Estimated by a model fitted to DFT

According to ML-estimated r2SCAN, the +1 state of interstitially diffusing F in ZnTe (zinc-blende) has an energy barrier for diffusion (excluding formation) of 0.75 eV. According to surrogate r2SCAN, Zn-site Cu with an adjacent Zn vacancy in charge state -1 in ZnO (space group P63mc) (wurtzite) has a migration barrier of 1.18 eV.